Machine-learning estimates, not calculations

ML-predicted r2SCAN+rVV10 gives P-62m Pt2Ge(10-10) on Pm-3m SrMg(110) an ideal work of separation of 2.93 J m⁻².

ML-predicted r2SCAN+rVV10 gives a CaCu5-type ThIr5(11-21)/rhombohedral Al2O3(01-12) stack (remark: this method failed a lab check: work of separation) an ideal work of separation of 2.19 J m⁻².